| Compound | Symmetry | Case | Functional | Remark | Ionization energy [eV] |
|---|---|---|---|---|---|
| Tl2CrF5(001) surface | Pnma, #62 | from the bulk band edges | ML-DFT-HSE06 | - | 6.37 |
| MnRe2F12 | P-1 | (001) surface, from the bulk band edges | ML-r²SCAN+U+rVV10 | - | 7.76 |
| RbMnI3(211) surface | Pm-3m, #221 | from the bulk band edges | ML-r²SCAN+U | - | 6.49 |
| NiAlBO4(112) surface | Pnma, #62 | from the bulk band edges | ML-DFT-HSE06 | - | 8.25 |
| AgTmS2(10-11) surface | R-3m, #166 | from the bulk band edges | ML-DFT-r2SCAN | 4f levels left out | 5.86 |
| Bi3SbSe3(101) surface | P21/m, #11 | from the bulk band edges | ML-DFT-HSE06 | - | 5.02 |
| MnSb2O6Se(100) surface | C2/c, #15 | from the bulk band edges | ML-DFT-HSE06 | - | 5.82 |
| Rb2NaCo(CN)6(001) surface | P21/c, #14 | from the bulk band edges | ML-DFT-r2SCAN | - | 7.20 |
| Ag2CdSnTe4 | I-42m | (001) surface, from the bulk band edges | ML-DFT-HSE06 | - | 5.12 |
| Ag2CdGeTe2Se2(10-1) surface | C2, #5 | from the bulk band edges | ML-r²SCAN+rVV10 | - | 5.35 |
| YBiNi2O6(21-31) surface | R3, #146 | from the bulk band edges | ML-DFT-r2SCAN | - | 6.08 |
| KAgFe2S4(011) surface | Pc, #7 | from the bulk band edges | ML-DFT-HSE06 | - | 6.05 |
| Co2(SeO3)F2 | Pnma | (100) surface, from the bulk band edges | ML-r²SCAN+U | - | 7.13 |
| wurtz-stannite Cu2ZnSiS4(230) surface | - | from the bulk band edges | ML-DFT-r2SCAN | - | 5.11 |
| ordered GeSe1.5S0.5(001) surface | C2, #5 | from the bulk band edges | ML-DFT-HSE06 | - | 6.52 |
| YSiO3F(10-10) surface | P-62c, #190 | from the bulk band edges | ML-DFT-HSE06 | - | 8.23 |